Output of a DFT surrogate for possibly hypothetical materials (not calculations)

Compound	Space group	Theory	Unscreened Drude plasma frequency ħω_p [eV]
IrCaSb2	P31m	ML-r2SCAN	4.1
Nb2Ti2F	I4/mmm	ML-r2SCAN	4.5
VScZr2As4	P2/m	ML-r2SCAN	3.0
Bi8Au2CuY4	I-42m	ML-r²SCAN+rVV10	4.6
SrScPt2Zn2	P-3m1	ML-r2SCAN	4.7
Mg2Zn4InGeAu6	Pm	ML-r2SCAN	6.2
Co6Fe5Mn	Immm	ML-r2SCAN	5.7
PtNi2Nb	Pmmn	ML-r2SCAN	3.5
Tl2CoLa6	Amm2	ML-r²SCAN+rVV10	1.8
Y4Zn3	R-3	ML-r2SCAN	2.4
Y2FeSnGe	P4/mmm	ML-r2SCAN	2.7
Ti3CP	Cmcm	ML-r2SCAN	3.1
Cu3Mg2Si4	Cmce	ML-r2SCAN	5.0
Nb3GaAs	Cmcm	ML-r2SCAN	3.4
AlGa2Sr8	Immm	ML-r2SCAN	1.6
Hf2Ti2Pd	P-3m1	ML-r2SCAN	3.2
Ag2Rh5Ru	I4/mmm	ML-r2SCAN	5.4
ScCoNiSn	F-43m	ML-r2SCAN	3.4
SeCu2Bi2	P4/mbm	ML-r2SCAN	4.0
HfCoPtMg	F-43m	ML-r2SCAN	4.0
PtMnY2C	P-3m1	ML-r2SCAN	3.0
AlPd2Y2	C2/c	ML-r2SCAN	3.0
Ag6YIn	C2/m	ML-r2SCAN	5.1
Pd8Sc2Te	P4/mmm	ML-r2SCAN	2.9
InCo2La6	P-31m	ML-r²SCAN+rVV10	2.9
Pd2Si2Zn3	C2/m	ML-r2SCAN	5.4
Zn6LaSr8	Immm	ML-r2SCAN	2.4
Nb3W13	Amm2	ML-r2SCAN	6.6
PtFe6Zr2	P-3m1	ML-r2SCAN	3.1
Ni3Pt2Sc2Sb	Cm	ML-r2SCAN	3.1
Rh2MgCa2	P31	ML-r2SCAN	2.5
In10Ir2Sn	Cmcm	ML-r2SCAN	3.4